Estimates from a network trained on simulations for real and hypothetical materials (not first-principles results):

- Ge (111) covered by ZrRh3: ML-r2SCAN interfacial energy σ 0.02 J/m^2
- Al3O9ScY2 (space group I4/mmm, #139): ML-r2SCAN electron effective mass 0.97 m0